Approximate values from a learned model for possibly hypothetical materials.

With ML-r2SCAN+U and HSE06, we obtain for U3O6S2 in Amm2 an elastic modulus c11 of 224 GPa.

With ML-r2SCAN meta-GGA, we obtain for Ba12Zr5Ga2W5 in Immm an elastic modulus c11 of 53 GPa.

Calculations on Cd(Te2O5)(TeO4) in C2/c with ML-r2SCAN meta-GGA yield an elastic modulus c11 of 177 GPa.

Calculations on BaBiP in P4/nmm with ML-r2SCAN+rVV10 yield an elastic modulus c11 of 69 GPa.

Calculations on Ba2Sr6SbAs3O2 in P-1 with ML-r2SCAN meta-GGA yield an elastic modulus c11 of 78 GPa.

Calculations on Ti3VMoTe10 in R3m with ML-r2SCAN+rVV10 yield an elastic modulus c11 of 89 GPa.

Calculations on Ir4U in I4/m with ML-r2SCAN meta-GGA yield an elastic modulus c11 of 433 GPa.

Calculations on Ba8ZnAg2 in C2/m with ML-r2SCAN meta-GGA yield an elastic modulus c11 of 17 GPa.

With ML-r2SCAN+U, we obtain for Mg2Ac2O7 in Fd-3m an elastic modulus c11 of 201 GPa.

With ML-r2SCAN meta-GGA, we obtain for ZnInAlSe2S2 in P-1 an elastic modulus c11 of 66 GPa.

Calculations on TiNi6Al5 in Immm with ML-r2SCAN meta-GGA yield an elastic modulus c11 of 279 GPa.

Calculations on Zr3Cu2S3 in P42/m with ML-r2SCAN meta-GGA yield an elastic modulus c11 of 172 GPa.

With ML-r2SCAN meta-GGA, we obtain for Cu3Pb in Pmmn an elastic modulus c11 of 146 GPa.

With ML-r2SCAN+U, we obtain for PbGd2ZrO8 in Cmmm an elastic modulus c11 of 355 GPa.

Calculations on Y2Ru3Si3 in P4/nmm with ML-r2SCAN meta-GGA yield an elastic modulus c11 of 260 GPa.

With ML-r2SCAN+U, we obtain for Sc4CrMo3O16 in P21/c an elastic modulus c11 of 296 GPa.